# Estimates from a network trained on simulations

Compound & Space group & Theory & Estimated onset above band gap [eV] \\
\hline
K4LiV3S5O5 & Pbcm & ML-r²SCAN shifted to the HSE06 gap & 0.048 \\
CsCdCO3F & P-6m2, no. 187 & ML-r²SCAN shifted to the HSE06 gap & 1.290 \\
K2PbTi2O6 & I4/mmm & ML-r²SCAN shifted to the HSE06 gap & 0.639 \\
C6H4ClIO2S & P21/c, no. 14 & ML-r²SCAN+rVV10 shifted to the HSE06 gap & 0.079 \\
rubidium silver yttrium fluoride (Rb2AgYF6) & P21/c, no. 14 & ML-r²SCAN shifted to the HSE06 gap & 1.029 \\
Na4SbRh4Pb3O15 & P-1 & ML-r²SCAN shifted to the HSE06 gap & 0.083 \\
MnSrGeO5 & Cmce, no. 64 & ML-r²SCAN+U shifted to the HSE06 gap & 0.260 \\
thallium manganese scandium fluoride (TlMnScF6) & Imma, no. 74 & ML-r²SCAN+U shifted to the HSE06 gap & 0.345 \\
RbSrLaCl6 & P-31c & ML-r²SCAN+rVV10 shifted to the HSE06 gap & 0.084 \\
InBi2O7 & P-1 & ML-r²SCAN+U shifted to the HSE06 gap & 0.243 \\
MgAgPS4 & I-4, no. 82 & ML-r²SCAN+rVV10 shifted to the HSE06 gap & 0.241 \\
sodium neptunium chloride (Na3NpCl6) & C2/m, no. 12 & ML-r²SCAN+rVV10 shifted to the HSE06 gap & 1.185 \\
Mg2I2BrCl & Pm, no. 6 & ML-r²SCAN+rVV10 shifted to the HSE06 gap & 0.373 \\
CaZnSiO4 & Cmcm & ML-r²SCAN shifted to the HSE06 gap & 0.691 \\
RbEuCN2Cl2 & Cm, no. 8 & ML-r²SCAN shifted to the HSE06 gap & 0.024 \\
half-Heusler lithium zinc nitride & - & ML-r²SCAN shifted to the HSE06 gap & 0.000 \\
Mn2NbSc3P6O24 & P1, no. 1 & ML-r²SCAN+U shifted to the HSE06 gap & 0.035 \\
FrK3Tl6In2F12 & C2/c & ML-r²SCAN+rVV10 shifted to the HSE06 gap & 0.120 \\
lithium sodium selenide (LiNaSe) & Cm, no. 8 & ML-r²SCAN+rVV10 shifted to the HSE06 gap & 0.076 \\
Si11H15Br3O4S & P-1, no. 2 & ML-r²SCAN+rVV10 shifted to the HSE06 gap & 0.094 \\
OsCu2Cl4F2 & C2/m, no. 12 & ML-r²SCAN+rVV10 shifted to the HSE06 gap & 0.108 \\
C16H8F2Br2O2 & P21/c, no. 14 & ML-r²SCAN+rVV10 shifted to the HSE06 gap & 0.071 \\
MnMoO4 & Pbcn & ML-r²SCAN+U shifted to the HSE06 gap & 0.112 \\
HgNpO4 & Cmmm & ML-r²SCAN+U shifted to the HSE06 gap & 0.704 \\
yttrium potassium calcium fluoride (YKCaF6) & P-31c, no. 163 & ML-r²SCAN+U shifted to the HSE06 gap & 0.200 \\
Tl3Y2AcTe6 & C2/m & ML-r²SCAN+rVV10 shifted to the HSE06 gap & 1.192 \\
In3Mn9Mg2Sb3O26 & P1, no. 1 & ML-r²SCAN+U shifted to the HSE06 gap & 0.197 \\
Rb4Cu3H10 & C2 & ML-r²SCAN shifted to the HSE06 gap & 0.103 \\
Sr2Zr2Pt3O12 & P213 & ML-r²SCAN shifted to the HSE06 gap & 0.110 \\
C22H28Cd2Cl2N4O6 & P-1 & ML-r²SCAN+rVV10 shifted to the HSE06 gap & 0.063 \\
Ni2GaSbO6 & R3 & ML-r²SCAN shifted to the HSE06 gap+SOC & 0.555 \\
rubidium calcium bismuth oxide (RbCaBiO4) & I4mm, no. 107 & ML-r²SCAN shifted to the HSE06 gap & 0.444 \\